formula; space group; functional; result
CaTc(BO3)2; R-3; ML-DFT-r2SCAN; high-frequency dielectric constant ε_∞ (r2SCAN) 3.93
MnAsSe3; P-31m; ML-DFT-HSE06; electronic dielectric constant 10.3
Cr2Ru3O12; Pbcn; ML-DFT-HSE06; electronic dielectric constant 10.8
Ba3Bi2O5Cl2; I4/mmm; ML-DFT-r2SCAN; electronic dielectric constant 4.64
LaScO3; Pnma; ML-r2SCAN and HSE06; electronic dielectric constant 4.31
Sr3SnS4; P-4m2; ML-DFT-HSE06; electronic dielectric constant 6.85
Sr3Ti2Te6Mo2O30; R3c; ML-DFT-r2SCAN; electronic dielectric constant 4.16
LaInTeSe6O21; P-31c; ML-DFT-r2SCAN; electronic dielectric constant 3.23
NiAuF5; P-1; ML-r2SCAN and HSE06; electronic dielectric constant 2.76
La4In4Ga2Te15; Ima2; ML-DFT-r2SCAN; high-frequency dielectric constant ε_∞ (r2SCAN) 10.1
Tl2Ge2S5; C2/c; ML-DFT-HSE06; electronic dielectric constant 5.79
Zr9Ti2Sn5O32; P2; ML-DFT-r2SCAN; electronic dielectric constant 4.78